Approximate values from a learned model for possibly hypothetical materials (not simulated directly).

Compound & Space group & System & Theory & Remark & Result \\
\hline
Mo$_2$NbO$_6$ & P4$_2$/mnm & - & ML-r2SCAN meta-GGA & - & compression modulus 239 GPa \\
Nb(110) contact to 1L-MoSSe (S side down) & - & - & ML-r²SCAN+rVV10 with HSE06 band edges & this method failed a lab check & Schottky barrier height for electrons 0.66 eV \\
Ag & P6$_3$/mmc & dilute S impurity & ML-r2SCAN meta-GGA & - & enthalpy of solution from the pure element 0.35 eV \\
amorphous Al$_{0.79}$Si$_{0.21}$O$_{1.332}$N$_{0.182}$ & - & - & ML-r2SCAN meta-GGA & a learned potential made the glass & static dielectric constant 8.0 \\
amorphous Hf78Ta22 oxide & - & - & ML-r²SCAN+rVV10 & a learned potential made the glass & tensile modulus 140 GPa \\
K8Na8Bi7ScBr40 & P-1 & (1-11) surface & ML-r2SCAN meta-GGA & - & valence band maximum below the vacuum level 6.65 eV \\
amorphous (SrO)$_{0.5}$(ZnO)$_{0.46}$(BaO)$_{0.04}$ & - & - & ML-r²SCAN+rVV10 & a learned potential made the glass & tensile modulus 60 GPa \\
low-pressure Mg$_3$BN$_3$ & - & iron at the magnesium position & ML-DD-RSH-CAM & further charges may be stable & (-1/0) level relative to the valence band maximum 3.91 eV \\